Machine-learning estimates, not calculations

alpha-SnO, phosphorus replacing an oxygen atom beside substitutional potassium on the tin sublattice by ML-estimated HSE06 -> binding energy (positive if they attract) (between neutral defects) 0.56 eV
m-HfO2, N on O's site next to Te on O's site by ML-HSE06 -> reaction energy gain for N_O(+1) + Te_O(+2) → N_O–Te_O(+3) 2.43 eV
TaN (P-6m2), Mg on N moving with a neighbouring V_N, WC-type by estimated r2SCAN -> migration enthalpy 4.69 eV
ZnTe (F-43m), -2 state of Hf_Zn bound to a nearest-neighbour Zn vacancy, zinc-blende by ML-predicted r2SCAN -> hopping barrier for long-range diffusion 1.61 eV